Formula; Space group; System; Functional; Remark; Result
VRe electrode on a-HfO2; -; -; ML-r2SCAN meta-GGA; a learned potential made the glass; unrelaxed work of separation 3.16 J/m²
Y2Ta3In3Pt2; P-3m1, no. 164; -; ML-r2SCAN+rVV10; -; bulk modulus 127 GPa
lead hydroxide bromide; Pnma, no. 62; -; ML-HSE06 hybrid DFT; -; electronic permittivity 4.47
BL HgSc2S4; -; -; ML-r2SCAN+rVV10; this method failed a lab check; work of separation 0.381 J/m²
double perovskite Ba2ZnMoO6; -; barium vacancy migration, ion charge: 2, path: the easiest; ML-HSE06 on a learned potential's paths; -; migration barrier 3.74 eV
Er3Cu3Sb4; I-43d; -; ML-evGW0; 4f levels left out; estimated band gap 0.67 eV
nickel(II) phosphate; Cmce, no. 64; -; ML-r2SCAN+U and HSE06; -; electronic permittivity 3.37
SrSe(100) with a MgAg(110) overlayer; -; -; ML-r2SCAN+rVV10 with HSE06 band edges; this method failed a lab check; electron barrier 0.76 eV
NaRh2; Fd-3m, no. 227; (110)-oriented surface; ML-r2SCAN meta-GGA; -; work function 3.82 eV
C12H15N3O4; P1, no. 1; T = 300 K; ML-r2SCAN+rVV10; -; isotopically pure lattice thermal conductivity 1.56 W/(m K)
non-crystalline germanium-arsenic-antimony-tellurium-sulfur (10 at.% Ge, 27 at.% As, 24 at.% Sb, 13 at.% Te and 26 at.% S); -; -; ML-r2SCAN+D3; a learned potential made the glass; estimated gap without tail states 1.29 eV
SiGe2Te4; P-421m, no. 113; -; ML-rev-vdW-DF2; -; estimated band gap 0.08 eV